Estimates, from a fitted model

# ML-estimated band gap [electron volts]; ML-estimated thermal conductivity [W/(m K)]; ML-estimated linear thermal expansion coefficient [10⁻⁶ K⁻¹]; ML-estimated shear modulus [GPa]
Cs₂AgBiBr₃.₂I₂.₈ 2.08, 0.302, 25.8, 8.4
ZnErCsS₃ 3.33, 1.26, 18.5, 20.1
CsCu2TeS6 1.82, 0.77, 18.9, 14.7
GaNd₃S₆ 2.51, 1.42, 12.2, 33.3
Ca2TiO3F2 3.50, 3.05, 13.2, 43.1
YNaSe₂ 3.23, 3.12, 17.5, 26.3
AlBiSe2 0.64, 1.27, 12.4, 18.3
Rb₂OBr₆ 2.04, 0.483, 42.7, 5.2
BiS₀.₉Se₀.₁I 1.50, 0.65, 22.2, 12.3
TaScO₄ 5.13, 5.1, 4.8, 87
Ba₁.₉Nd₀.₁Fe₂Ti₄O₁₃ 2.29, 2.28, 7.8, 63
AlGd₄SbS₉ 2.32, 0.76, 11.9, 30.1
Cs₀.₉K₀.₁NaSe 2.77, 0.68, 32.5, 10.0
HoNaCs₂Cl₆ 7.06, 0.77, 33.5, 11.7
Li₂SnW₀.₂₈Mo₀.₇₂O₆ 3.36, 2.76, 15.8, 60
KSmSn2GeS8 2.34, 0.73, 13.6, 15.3
GaAs₀.₇₄Sb₀.₂₆ 0.91, 11.9, 6.3, 42.0
MgSm₁.₉₄Gd₀.₀₆S₄ 2.76, 1.65, 9.6, 28.6
K₀.₀₅Rb₃.₉₅O₆ 1.99, 0.91, 34.6, 9.4
Sc2SiSO8 [I-4] 6.22, 5.7, 7.1, 59
K₁.₉₄Na₀.₀₆CdSn₂O₆ 3.32, 3.11, 11.5, 42.6
Nb₂CaNa₂Se₁₁ 1.39, 0.81, 21.0, 14.0
Na2Te6GeIn2 1.46, 0.69, 15.9, 8.1
S₀.₁Se₀.₉ 1.96, 1.08, 31.2, 9.6
La1.8Ce0.2Ga0.33SbS5 1.78, 0.81, 12.5, 25.8
Ag1.8Pd0.2S0.8 0.82, 0.293, 20.4, 15.3
LaCa₂RbCl₂O₃ 5.68, 1.77, 17.5, 26.6
CrKP 0.56, 4.21, 23.9, 19.6
BiNiS₂Br [Pnma, #62] 1.00, 1.13, 15.3, 21.8
Zr0.96Ti0.04O2 [P21/c] 4.77, 5.9, 7.0, 94
Zn₀.₉₇Hg₀.₀₃Se 2.38, 6.2, 7.7, 27.9
Sr₂Ni₀.₁₂Zn₀.₈₈TeO₆ 4.09, 2.33, 11.9, 51